Calculated results with some random noise added

zinc-blende GaP in F-43m, one Mg atom in place of a host Ga atom in the first coordination shell of a single O atom replacing P
functional: approximate HSE06
transition level above valence band (0/-1): 1.63 eV

wurtzite GaN, In on Ga's site next to P on N's site
functional: approximate HSE06
+1/0 ionization level above the VBM: 0.43 eV

2H-WSe2 in P63/mmc, P_Se-V_Se pair
functional: approximate HSE06
remark: P_Se–v_Se(-2) has its parts in two layers
transition level above valence band (-1/-2): 1.16 eV

diamond cubic Si, Si vacancy
functional: approximate HSE06
transition level above valence band (+2/+1): 0.33 eV

diamond (C), 1NN complex of one Sn atom in place of a host C atom with a single Sn atom replacing C
functional: approximate HSE06
remark: Sn_C–Sn_C(+2) may not be converged; Sn_C–Sn_C(+1) may not be converged
energy of the +2/+1 transition above the valence band top: 1.19 eV

hexagonal La2O3, Zr on La's site next to interstitial H
functional: approximate HSE06
+2/0 ionization level above the VBM: 2.95 eV

monoclinic ZrO2 in P21/c, single Ga atom replacing Zr as a nearest neighbour of a vacancy on the O sublattice
functional: approximate HSE06
ε(+2/+1) referenced to the valence band edge: 0.25 eV

alpha-Al2O3, Ca on Al's site next to Mg on Al's site
functional: approximate HSE06
position of the -1/-2 level above the VBM: 1.32 eV

zinc-blende SiGe, vacant Si site beside a C atom occupying a Si site, an ordered alloy
functional: approximate HSE06
remark: C_Si–v_Si(0) can rearrange into a lower defect; C_Si–v_Si can rearrange into a lower defect
energy of the +1/0 transition above the valence band top: 0.05 eV

cubic Y2O3 in Ia-3, F_O-O_i pair
functional: approximate HSE06
remark: the host may rearrange around F_O–O_i(+2); the host may rearrange around F_O–O_i(+1)
E(+2/+1) − E_VBM: 0.41 eV

beta-Ga2O3, complex of C on the O site and Mg replacing a Ga atom
functional: approximate HSE06
thermodynamic -1/-2 level above the valence band: 3.69 eV

fluorite CaF2, interstitial F next to interstitial F
functional: approximate HSE06
-1/-2 thermodynamic level (from VBM): 2.2 eV

HfO2 in Pca21, first-neighbour pair formed by the Ti_Hf substitutional defect and Mg at a site normally held by Hf
functional: approximate HSE06
ε(-2/-3) − E_V: 4.11 eV

rhombohedral LaAlO3, first-neighbour pair formed by the Mg-on-Al substitution and the Al vacancy
functional: approximate HSE06
remark: the host may rearrange around Mg_Al–v_Al(+2); the host may rearrange around Mg_Al–v_Al(0)
ε(+2/0) above the valence band maximum: -0.08 eV

zinc-blende InP, As_In substitution
functional: approximate HSE06
thermodynamic +1/0 level above the valence band: 1.05 eV

HfZrO4 in Pc, nearest-neighbor pair of F on the O site and C replacing an O atom, an ordered alloy
functional: approximate HSE06
-1/-2 charge-state transition energy above the VBM: 4.69 eV

ZrSiO4 in I41/amd, P_Si-P_Si complex
functional: approximate HSE06
0/-2 level, VBM-referenced: 6.05 eV

wurtzite AlN in P63mc, interstitial N next to interstitial N
functional: approximate HSE06
transition level above valence band (0/-1): 3.38 eV

alpha-quartz SiO2 in P3221, Hf_Si substitution beside B substituting for Si
functional: approximate HSE06
remark: the host may rearrange around B_Si–Hf_Si(+1)
transition level above valence band (+1/0): 0.32 eV

rutile GeO2, nearest-neighbor pair of interstitial H and F replacing an O atom
functional: approximate HSE06
remark: at or just beyond a band edge in HSE06
ε(+2/0) above the valence band maximum: 4.24 eV

InGaZnO4 in P2/m, nearest-neighbour pair of a vacancy on the O sublattice and the N-on-O substitution, an ordered alloy
functional: approximate HSE06
remark: the host may rearrange around N_O–v_O(+4); N_O–v_O(+4) may not be converged
ε(+4/+2) above the valence band maximum: 0.73 eV

bulk 2H-MoS2, first-neighbour pair formed by a single Mo vacancy and substitutional Nb on the Mo site
functional: approximate HSE06
transition level above valence band (0/-1): 0.02 eV

sinoite (Si2N2O), complex of substitutional aluminum on the silicon sublattice and a missing nitrogen atom
functional: approximate HSE06
remark: Al_Si–v_N can rearrange into a lower defect
thermodynamic -1/-2 level above the valence band: 4.53 eV

rutile SnO2 in P42/mnm, N in place of one O atom paired with a H_i interstitial
functional: approximate HSE06
remark: N_O–H_i(+5) may not be converged; the host may rearrange around N_O–H_i(+5)
thermodynamic +5/+2 level above the valence band: 0.88 eV

4H-SiC, Si-on-C antisite defect paired with vanadium replacing Si
functional: approximate hybrid DFT (HSE06)
transition level above valence band (0/-1): 2.09 eV

bixbyite Sc2O3, Si-on-Sc substitution immediately neighbouring one Zr atom in place of a host Sc atom
functional: approximate HSE06
transition level above valence band (0/-1): 5.13 eV

litharge-type SnO, K at a Sn site beside In at a Sn site
functional: approximate HSE06
0/-2 thermodynamic level (from VBM): -0.09 eV

periclase (MgO), B-on-Mg substitution next to Sc at a site normally held by Mg
functional: approximate HSE06
remark: B_Mg–Sc_Mg(-2) has rearranged away from the named sites
-1/-2 thermodynamic level (from VBM): 6.6 eV

beta-Si3N4, first-neighbour pair formed by Si occupying one N site and Al occupying one Si site
functional: approximate HSE06
0/-2 level relative to the VBM: 4.02 eV

cubic ZnTe, complex of a P atom occupying a Te site and a H_i interstitial
functional: approximate HSE06
transition level above valence band (0/-2): 1.49 eV

cubic BN, C_B-H_i complex
functional: approximate HSE06
transition level above valence band (0/-2): 6.25 eV

wurtzite BeO, substitutional B on the Be site immediately neighbouring an empty Be lattice site
functional: approximate HSE06
0/-1 level relative to the VBM: 2.15 eV